amorphous Se64Al32Sc4 oxynitride with 33% N by ML-r²SCAN (remark: a learned potential made the glass) => predicted Eg (with band tails) 2.39 eV
amorphous silicon titanium tantalum oxynitride (Ti/(Si+Ti+Ta) = 0.39, Ta/(Si+Ti+Ta) = 0.21, N/(N+O) = 0.17) by ML-r²SCAN (remark: a learned potential made the glass) => predicted Eg (with band tails) 2.39 eV
amorphous As25Sb10Si6Se32Te27 by ML-r2SCAN+D3 (remark: a learned potential made the glass) => predicted Eg excluding tail states 1.36 eV
amorphous Si77Al13Mg10 oxide by ML-r²SCAN (remark: a learned potential made the glass) => predicted Eg (with band tails) 4.75 eV